compound; space group; system; functional; E_surf [J m⁻²]
WIn26SnP26; F-43m; (110) surface; ML-r2SCAN+rVV10; 0.8
Cs3Rb(SeO3)2(10-11) surface; P-3m1, no. 164; -; ML-r2SCAN+rVV10; 0.3
Pb4MgSeS4; I4/m; (112) surface; ML-r2SCAN meta-GGA; 0.3
Ba2SrSb2TiO8(101) surface; P4/mmm, no. 123; -; ML-r2SCAN+U; 0.6
Y2Se3(013) surface; Fddd, no. 70; -; ML-r2SCAN+rVV10; 0.6
Zr3Se(121) surface; P4_2/n, no. 86; -; ML-r2SCAN meta-GGA; 1.5
BeSiAsP(021) surface; Cc, no. 9; -; ML-r2SCAN meta-GGA; 1.2
Mg15Zn5As2P14; I4/mcm; (301) surface; ML-r2SCAN meta-GGA; 0.8
Ag16MnB15Te32(110) surface; I-4, no. 82; -; ML-r2SCAN meta-GGA; 0.3
TiAl30V7Mo2C24(30-1) surface; C2, no. 5; -; ML-r2SCAN meta-GGA; 1.8
Pd5Tl3(22-1) surface; C2/c, no. 15; -; ML-r2SCAN meta-GGA; 0.9
BaTe2P4(311) surface; Fddd, no. 70; -; ML-r2SCAN meta-GGA; 0.3